# Estimates from a network trained on simulations for real and hypothetical materials

Nb4N5 on diamond(001); ML-r2SCAN with HSE06 band edges (remark: this method failed a lab check); Ec − EF at the interface: 4.26 eV
NbAl3/AlSb(001); ML-r2SCAN with HSE06 band edges (remark: this method failed a lab check); Ec − EF at the interface: 0.88 eV
NbZn3/Ga2AsP(001); ML-r2SCAN with HSE06 band edges (remark: this method failed a lab check); Ec − EF at the interface: 1.02 eV
Mg5Ga2/Cd2SeTe(001); ML-r2SCAN with HSE06 band edges (remark: this method failed a lab check); Ec − EF at the interface: -0.28 eV
W5Si3 on InAlP2(001); ML-r2SCAN with HSE06 band edges (remark: this method failed a lab check); Ec − EF at the interface: 1.09 eV
YZn3 on AlGaN2(10-10); ML-r2SCAN with HSE06 band edges (remark: this method failed a lab check); Ec − EF at the interface: 1.81 eV
V3Pt on 6H-SiC(000-1); ML-r2SCAN with HSE06 band edges (remark: this method failed a lab check); Ec − EF at the interface: 1.06 eV
ZrRuSi/Si(111); ML-r2SCAN with HSE06 band edges (remark: this method failed a lab check); Ec − EF at the interface: 0.33 eV
TiH2/3C-SiC(100); ML-r2SCAN with HSE06 band edges (remark: this method failed a lab check); Ec − EF at the interface: 0.21 eV
PdSn/SiGe(110); ML-r2SCAN with HSE06 band edges (remark: this method failed a lab check); Ec − EF at the interface: 0.78 eV
FeB4/GaAs(100); ML-r2SCAN with HSE06 band edges (remark: this method failed a lab check); Ec − EF at the interface: 0.61 eV
Cu/β-Ga2O3(001); ML-r2SCAN with HSE06 band edges (remark: this method failed a lab check); Ec − EF at the interface: 1.26 eV
TiRu/Si(100), with segregated P; ML-r2SCAN with HSE06 band edges (remark: this method failed a lab check); Ec − EF at the interface: 0.40 eV
NbCrN/AlGaN2(0001); ML-r2SCAN with HSE06 band edges (remark: this method failed a lab check); Ec − EF at the interface: 1.41 eV
Ir2Si/c-BN(110); ML-r2SCAN with HSE06 band edges (remark: this method failed a lab check); Ec − EF at the interface: 3.09 eV
Pd3P/AlGaN2(10-10); ML-r2SCAN with HSE06 band edges (remark: this method failed a lab check); Ec − EF at the interface: 2.03 eV
MoRh3/4H-SiC(0001); ML-r2SCAN with HSE06 band edges (remark: this method failed a lab check); Ec − EF at the interface: 1.85 eV
PdSn3/BP(001); ML-r2SCAN with HSE06 band edges (remark: this method failed a lab check); Ec − EF at the interface: 1.14 eV
CoSn2/ZnO(000-1); ML-r2SCAN with HSE06 band edges (remark: this method failed a lab check); Ec − EF at the interface: 0.38 eV
TaB/Si(111); ML-r2SCAN with HSE06 band edges (remark: this method failed a lab check); Ec − EF at the interface: 0.55 eV
NiB/In2AsP(001); ML-r2SCAN with HSE06 band edges (remark: this method failed a lab check); Ec − EF at the interface: -0.02 eV
TaRu/diamond(100); ML-r2SCAN with HSE06 band edges (remark: this method failed a lab check); Ec − EF at the interface: 4.16 eV
Er5Ga3/GaP(110); ML-r2SCAN with HSE06 band edges (remark: this method failed a lab check; 4f levels left out); Ec − EF at the interface: 1.01 eV
VP/Si(100), with segregated La; ML-r2SCAN with HSE06 band edges (remark: this method failed a lab check); Ec − EF at the interface: 0.34 eV
LaS/diamond(100); ML-r2SCAN with HSE06 band edges (remark: this method failed a lab check); Ec − EF at the interface: 4.28 eV
MgPd/Si(100), with segregated S; ML-r2SCAN with HSE06 band edges (remark: this method failed a lab check); Ec − EF at the interface: 0.45 eV
NbIr/AlAs(110); ML-r2SCAN with HSE06 band edges (remark: this method failed a lab check); Ec − EF at the interface: 0.74 eV
La2Ni3/Ge(110); ML-r2SCAN with HSE06 band edges (remark: this method failed a lab check); Ec − EF at the interface: 0.64 eV
MgEr/GaN(000-1); ML-r2SCAN with HSE06 band edges (remark: this method failed a lab check; 4f levels left out); Ec − EF at the interface: 0.27 eV
ZrN/CdSe(10-10); ML-r2SCAN with HSE06 band edges (remark: this method failed a lab check); Ec − EF at the interface: -0.13 eV
PtSn/Ga2AsSb(001); ML-r2SCAN with HSE06 band edges (remark: this method failed a lab check); Ec − EF at the interface: 0.19 eV
NbO/AlAs(001); ML-r2SCAN with HSE06 band edges (remark: this method failed a lab check); Ec − EF at the interface: 1.07 eV